Surrogate-model predictions

Crystal  Method  Remark  Work of interfacial separation [J m⁻²]
tetragonal Zr2Ni (101) on tetragonal SrWO4 (112)  estimated r2SCAN+rVV10  this method failed a lab check: work of separation  1.4
rhombohedral RbLuSe2 (0001) on rhombohedral Bi2Se3 (0001)  estimated r2SCAN+rVV10  -  0.3